Approximate values from a learned model for possibly hypothetical materials (not first-principles results)

We ran ML-r2SCAN meta-GGA on LaPd2Te2 (space group Pnma) and found that its plasma frequency is 2.1 eV.

When amorphous Mg43Ta33Si15Ti9 oxide is calculated with an ML model of a learned potential, the density is 5.0 g/cm³.

When melt-quenched amorphous TeO2-Nb2O5-Bi2O3 (22.6 mol% Nb2O5 and 3.1 mol% Bi2O3, balance TeO2) is calculated with ML-r2SCAN+rVV10 (remark: a learned potential made the glass), the density is 5.3 g/cm³.

We ran ML-r2SCAN+rVV10 on InBaCF (101) (space group P4/nmm, tetragonal) and found that its work function is 2.7 eV.

We ran ML-r2SCAN+U on RuGa2O5 (space group P-1, triclinic) and found that its formation energy is -1.7 eV per atom.

When CsPb2I5Br8 (space group R-3c) is calculated with ML-r2SCAN+rVV10, the formation energy is -0.7 eV per atom.

We ran ML-r2SCAN+rVV10 on a neutral missing gold atom in Au2AgAsTe4 (space group I-42m, tetragonal) (μ_Au at the Au-rich limit) and found that its formation energy is 0.2 eV.

When the (211) surface of DyBiO3 (space group Pm-3m) is calculated with ML-r2SCAN+U (remark: 4f levels left out), the ionization energy is 5.2 eV.

We ran ML-r2SCAN meta-GGA on sodium selenite (space group P2_1/c, monoclinic) and found that its static dielectric constant is 6.5.

When InAs/In0.4375Al0.5625As on GaSb(001) is calculated with ML-HSE06 + SOC (remark: this method failed a lab check), the hole barrier from the first layer into the second is 0.1 eV.

When ZrTe3 on Si(001), with segregated Cl is calculated with ML-r2SCAN meta-GGA, the interface energy is 0.4 J/m².

When P6_3/mmc Hf(10-11) on top of P4/nmm RbMgP(001) is calculated with ML-r2SCAN+rVV10 (remark: this method failed a lab check), the work of separation is 0.4 J/m².